Estimated by a model fitted to DFT

α-Al₂O₃, complex formed by Ni in an interstitial position and O-site F | ML-hybrid DFT (HSE06) (remark: shallow levels aren't counted) | (3+/2+) charge transition level above the VBM: 2.33 eV
wurtzite AlN (space group P63mc), Ca on Al's site next to Mo on Al's site | ML-hybrid DFT (HSE06) (remark: shallow levels aren't counted) | (0/−) charge transition level above the VBM: 3.88 eV
beta-Ga₂O₃, complex formed by interstitial Ga and Ga-site Ag | ML-predicted hybrid DFT (HSE06) (remark: shallow levels aren't counted) | (2+/+) charge transition level above the VBM: 0.8 eV
α-quartz SiO₂ (space group P3₂21), complex formed by Si-site P and Si-site Ge | ML-hybrid DFT (HSE06) (remark: shallow levels aren't counted) | (+/−) charge transition level above the VBM: 5.52 eV
wurtzite BeO (space group P6₃mc), complex formed by H in an interstitial position and Be-site Zr | estimated hybrid DFT (HSE06) (remark: shallow levels aren't counted) | (0/−) charge transition level above the VBM: 7.39 eV
h-BN (space group P63/mmc), Na on B's site next to interstitial O | surrogate hybrid DFT (HSE06) (remark: shallow levels aren't counted) | (2+/+) charge transition level above the VBM: 0.17 eV
ceria (CeO2) (space group Fm-3m), As on O's site next to Sc on Ce's site | ML-predicted hybrid DFT (HSE06) (remark: shallow levels aren't counted) | (4+/2+) charge transition level above the VBM: 1.68 eV
wurtzite ZnO (space group P63mc), C on O's site next to La on Zn's site | ML-estimated hybrid DFT (HSE06) (remark: shallow levels aren't counted) | (4+/3+) charge transition level above the VBM: 0.13 eV
zincblende SiGe, complex formed by N in an interstitial position and Si-site In, an ordered alloy | estimated hybrid DFT (HSE06) (remark: shallow levels aren't counted) | (−/2−) charge transition level above the VBM: 1.01 eV
hexagonal La2O3 (space group P-3m1), Ni on La's site next to a vacancy of La | surrogate hybrid DFT (HSE06) (remark: shallow levels aren't counted) | (2−/4−) charge transition level above the VBM: 1.78 eV
MgO (space group Fm-3m), interstitial H next to interstitial vanadium (V, which isn't a vacancy) | ML-predicted hybrid DFT (HSE06) (remark: shallow levels aren't counted) | (+/0) charge transition level above the VBM: 4.6 eV
hafnon (HfSiO₄), complex formed by Si-site C and Si-site Be | surrogate hybrid DFT (HSE06) (remark: shallow levels aren't counted) | (2+/+) charge transition level above the VBM: 0.36 eV
molybdenite (MoS₂) (space group P6₃/mmc), complex formed by a Mo-site vacancy and Mo-site Si | ML-estimated hybrid DFT (HSE06) (remark: shallow levels aren't counted) | (−/2−) charge transition level above the VBM: 0.59 eV
C (space group Fd3̄m), complex formed by a substitutional Ge atom and a substitutional Ag atom | ML-hybrid DFT (HSE06) (remark: shallow levels aren't counted) | (0/−) charge transition level above the VBM: 1.77 eV
InP, complex formed by In-site Hf and In-site Cu | surrogate hybrid DFT (HSE06) (remark: shallow levels aren't counted) | (0/−) charge transition level above the VBM: 0.25 eV
α-quartz GeO2 (space group P3121), Be on Ge's site next to Lu on Ge's site | ML-hybrid DFT (HSE06) (remark: shallow levels aren't counted) | (2−/3−) charge transition level above the VBM: 4.23 eV
HfZrO₄ (space group Pc), complex formed by Zr-site Ta and Hf-site Cd, an ordered alloy | ML-hybrid DFT (HSE06) (remark: shallow levels aren't counted) | (−/2−) charge transition level above the VBM: 5.04 eV
Ge, complex formed by a substitutional Sb atom and a substitutional Na atom | surrogate hybrid DFT (HSE06) (remark: shallow levels aren't counted) | (0/−) charge transition level above the VBM: 0.32 eV
monoclinic ZrO₂ (space group P2₁/c), complex formed by Zr-site Sr and Zr-site Be | ML-hybrid DFT (HSE06) (remark: shallow levels aren't counted) | (2−/4−) charge transition level above the VBM: 2.29 eV
Si, complex formed by Cl in an interstitial position and a substitutional F atom | surrogate hybrid DFT (HSE06) (remark: shallow levels aren't counted) | (2+/+) charge transition level above the VBM: 0.26 eV
monoclinic HfO₂, complex formed by an O-site vacancy and O-site As | ML-predicted hybrid DFT (HSE06) (remark: shallow levels aren't counted) | (7+/5+) charge transition level above the VBM: 1.14 eV
rhombohedral LaAlO₃ (space group R3̄c), complex formed by O-site Se and O-site F | ML-hybrid DFT (HSE06) (remark: shallow levels aren't counted) | (3+/+) charge transition level above the VBM: 1.19 eV
ZnSe, complex formed by Se-site Si and Se-site F | ML-predicted hybrid DFT (HSE06) (remark: shallow levels aren't counted) | (+/0) charge transition level above the VBM: 0.79 eV
InGaZnO₄ (space group P2/m), complex formed by Ga-site Hf and In-site Be, an ordered alloy | ML-hybrid DFT (HSE06) (remark: shallow levels aren't counted) | (2+/+) charge transition level above the VBM: 0.11 eV